Surrogate-model predictions

Formula & Theory & Remark & Result \\
\hline
Pnma Cr3C2(001) on R-3c Zr3O(10-11) & ML-estimated r²SCAN+rVV10 & - & work of separation per unit area 3.91 J/m^2 \\
Pm-3m LaZn(110) on Fm-3m Co(111) & ML-estimated r²SCAN+rVV10 & - & work of separation per unit area 3.15 J/m^2 \\
P4/mmm CuAu(110) on I4/mmm Ca4As2O(001) & ML-estimated r²SCAN+rVV10 & this method failed a lab check: work of separation & work of separation per unit area 1.34 J/m^2 \\
trigonal InSiTe$_{3}$(0001) with a hexagonal Ti$_{5}$Si$_{3}$(0001) overlayer & ML-estimated r²SCAN+rVV10 & this method failed a lab check: work of separation & work of separation per unit area 2.3 J/m^2 \\
Tl(0001)/Pd-terminated PdCoO$_{2}$(0001) (delafossite structure) & ML-estimated r²SCAN+rVV10 & this method has passed no lab check, and failed one on pairs that react & interface separation energy 2.91 J/m^2 \\
tetragonal CaGeN$_{2}$(001) with a cubic Ni$_{3}$Si(100) overlayer & ML-estimated r²SCAN+rVV10 & this method failed a lab check: work of separation & work of separation per unit area 3 J/m^2 \\
hexagonal SrCuAs(10-10) with a cubic LuIr$_{2}$(100) overlayer & ML-estimated r²SCAN+rVV10 & this method failed a lab check: work of separation & work of separation per unit area 2.24 J/m^2 \\
Pnma TiB(210) on Im-3m Nb(110) & ML-estimated r²SCAN+rVV10 & - & work of separation per unit area 4.42 J/m^2 \\
tetragonal ThCl$_{4}$(100) with a tetragonal Pd$_{4}$Se(110) overlayer & ML-estimated r²SCAN+rVV10 & this method failed a lab check: work of separation & work of separation per unit area 0.76 J/m^2 \\
cubic GaP(110) with a hexagonal Ti$_{2}$GaC(0001) overlayer & ML-estimated r²SCAN+rVV10 & this method failed a lab check: work of separation & work of separation per unit area 3.4 J/m^2 \\
P6/mmm TiB2(0001) on Im-3m Cr(100) & ML-estimated r²SCAN+rVV10 & - & work of separation per unit area 5.69 J/m^2 \\
Fe(110)/OsO$_{2}$(101) (rutile structure) & ML-estimated r²SCAN+rVV10 & this method has passed no lab check, and failed one on pairs that react & interface separation energy 3.88 J/m^2 \\
CoAl(110)/Y$_{2}$Si$_{2}$O$_{7}$(111) (thortveitite structure) & ML-estimated r²SCAN+rVV10 & this method failed a lab check: a work of adhesion's change between two substrates & interface separation energy 0.99 J/m^2 \\
tetragonal Bi$_{2}$MgO$_{6}$(110) with a tetragonal SnO$_{2}$(110) overlayer & ML-estimated r²SCAN+rVV10 & - & work of separation per unit area 2.72 J/m^2 \\
monoclinic Y$_{2}$Si$_{2}$O$_{7}$(010) with a trigonal Co$_{2}$AlSi$_{2}$(0001) overlayer & ML-estimated r²SCAN+rVV10 & this method failed a lab check: work of separation & work of separation per unit area 0.88 J/m^2 \\
P63/mmc AlTi4N3(0001) on Fm-3m YB12(111) & ML-estimated r²SCAN+rVV10 & - & work of separation per unit area 8.31 J/m^2 \\
cubic GaAs(110) with a tetragonal InGaP$_{2}$(100) [zincblende (110)] overlayer & ML-estimated r²SCAN+rVV10 & - & work of separation per unit area 1.81 J/m^2 \\
cubic RuGe(100) with a cubic Ta$_{3}$Al$_{2}$C(100) overlayer & ML-estimated r²SCAN+rVV10 & this method failed a lab check: work of separation & work of separation per unit area 4.16 J/m^2 \\
P-6m2 NbN(10-11) on P-62m TaN(10-10) & ML-estimated r²SCAN+rVV10 & - & work of separation per unit area 4.37 J/m^2 \\
I4/mcm Ta2Ni(211) on P63/mmc Zr2InN(0001) & ML-estimated r²SCAN+rVV10 & - & work of separation per unit area 4.3 J/m^2 \\
cubic LaAlO$_{3}$(110) with a cubic Rh$_{2}$P(110) overlayer & ML-estimated r²SCAN+rVV10 & this method failed a lab check: work of separation & work of separation per unit area 1.37 J/m^2 \\
P213 PtAl(100) on I-42d ZnSiAs2(100) & ML-estimated r²SCAN+rVV10 & this method failed a lab check: work of separation & work of separation per unit area 1.46 J/m^2 \\
orthorhombic CuSe$_{2}$(010) with a cubic BaNbO$_{3}$(100) overlayer & ML-estimated r²SCAN+rVV10 & - & work of separation per unit area 1.4 J/m^2 \\
tetragonal Nb$_{3}$B$_{2}$(110) with a tetragonal Mo$_{2}$N(001) overlayer & ML-estimated r²SCAN+rVV10 & - & work of separation per unit area 4.36 J/m^2 \\